Learned estimates of DFT results for materials that may not exist

When a bilayer of TaTe2 is calculated with ML-r2SCAN+rVV10 (remark: this method failed a lab check), the work of separation is 0.41 J/m².

When the cubic ScAl3(100)/cubic Ar(111) interface is calculated with ML-r2SCAN+rVV10 (remark: this method failed a lab check), the work of separation is 0.1 J/m².